ML estimates for possibly hypothetical materials (not simulated directly)

We ran ML-r²SCAN+rVV10 shifted to the HSE06 gap on monoclinic C14H16N2P4 (C2/c) and found that its Abbe number is 18.3.
We ran ML-r²SCAN on Ag8Bi7CrF32 (C2/m) and found that its isochoric specific heat at 298 K is 0.364 J/(g K).